Estimated by a model fitted to DFT

| Compound | Space group | System | Functional | Result |
|---|---|---|---|---|
| monoclinic ZrO2 | - | gallium substituting for zirconium beside substitutional silver on the zirconium sublattice | ML-predicted HSE06 | energy gain upon Ag_Zr(+1) + Ga_Zr(0) → Ag_Zr–Ga_Zr(+1) 1.07 eV |
| CuAu-I ordered InGaAs2 | P-4m2 | interstitial Cr beside a C atom occupying an As site, an ordered alloy | ML-estimated HSE06 | binding energy at E_F = the conduction band's bottom 0.59 eV |
| crystalline InGaZnO4, with Ga and Zn ordered in rows | - | Mg on Ga's site next to interstitial K | surrogate HSE06 | binding energy of the complex formed via Mg_Ga(-1) + K_i(+1) → Mg_Ga–K_i(0) 0.54 eV |
| 4H-SiC | - | P on C's site next to a vacancy of C | ML-estimated HSE06 | fixed-charge binding energy (q = +1) 0.73 eV |
| zinc-blende BAs | - | missing As atom next to a Li_i interstitial | ML-estimated HSE06 | fixed-charge binding energy (q = 0) 1.72 eV |
| zinc-blende GaAs | - | first-neighbour pair formed by the Y_Ga substitutional defect and Sr occupying one Ga site | ML-estimated HSE06 | neutral complex dissociation energy 0.03 eV |
| hexagonal GaN | - | vanadium in an interstitial position complexed with a Cl-for-N substitution | ML-predicted HSE06 hybrid DFT | binding energy (positive if they attract) (Cl_N(+2) + vanadium_i(+3) → Cl_N–vanadium_i(+5)) -2.36 eV |
| wurtzite ZnO | - | nearest-neighbour pair of the Cu_i defect and Na at a site normally held by Zn | estimated HSE06 | defect-pair binding energy for Na_Zn(-1) + Cu_i(+1) → Na_Zn–Cu_i(0) 0.87 eV |